Properties predicted by machine learning:

[ML-DFT (r2SCAN)] monoclinic Gd3Y2AlO9 (space group Cm), (010) facet, from the bulk band edges: electron affinity (EA) = 0.79 eV
[ML-hybrid DFT (HSE06)] triclinic C14H11BrClNO (space group P-1), (121) facet, from the bulk band edges: electron affinity (EA) = 2.58 eV
[ML-DFT (r2SCAN)] cubic Ag3NbSe4 (space group P-43m), (110) facet, from the bulk band edges: electron affinity (EA) = 3.16 eV
[ML-hybrid DFT (HSE06)] HgZn2Si3As6 (space group C2), (010) surface, from the bulk band edges: electron affinity (EA) = 3.90 eV
[ML-hybrid DFT (HSE06)] DyPaO4 (space group I41/amd), (100) surface, from the bulk band edges (remark: 4f levels left out): electron affinity (EA) = 2.78 eV
[ML-r2SCAN+U] triclinic FePoF4 (space group P-1), (010) facet, from the bulk band edges: electron affinity (EA) = 3.30 eV
[ML-hybrid DFT (HSE06)] Fe2ZrO5 (space group C2/c), (100) surface, from the bulk band edges: electron affinity (EA) = 3.51 eV
[ML-hybrid DFT (HSE06)] trigonal Sr3Sc2WO9 (space group P-3m1), (10-10) facet, from the bulk band edges: electron affinity (EA) = 2.61 eV
[ML-hybrid DFT (HSE06)] SrPO3F (space group P21/c), (010) surface, from the bulk band edges: electron affinity (EA) = 1.14 eV
[ML-r2SCAN+rVV10] tetragonal KNa3Au4Cl16 (space group P-4), (110) facet, from the bulk band edges: electron affinity (EA) = 5.96 eV
[ML-hybrid DFT (HSE06)] tetragonal Rb2HgO2 (space group I4/mmm), (001) facet, from the bulk band edges: electron affinity (EA) = 0.27 eV
[ML-DFT (r2SCAN)] tetragonal Mg2SnGeN4 (space group I-4), (100) facet, from the bulk band edges: electron affinity (EA) = 3.53 eV